Calculated results with some random noise added

Task: estimate the approximate HSE06 result for the 1NN complex of the Cd_Ga substitutional defect with one Be atom in place of a host Ga atom in wurtzite GaN [P63mc] (remark: the host may rearrange around Be_Ga–Cd_Ga(+1)).
Answer: charge-conserving binding energy for Be_Ga(0) + Cd_Ga(+1) → Be_Ga–Cd_Ga(+1) 0.58 eV